SrTiNb2O8 in P2, No. 3, (101) surface / an ML model of the study of adsorption in HSE06+D4 (starting from r2SCAN's structures) / adsorption energy of OH by HSE06+D4: 1.55 eV
Au7Ti16N24 in Pmmm, No. 47, (110) surface / an ML model of the study of adsorption in HSE06+D4 (starting from r2SCAN's structures) / adsorption energy of CO by HSE06+D4: -1.52 eV
In2Te3 in R-3m, (01-15) surface / an ML model of the study of adsorption in HSE06 (starting from r2SCAN's structures) / adsorption energy of Cl by HSE06: -0.02 eV
FePd7Cu4 in P-3m1, (0001) surface / ML-RPBE / adsorption energy of H by RPBE: -0.22 eV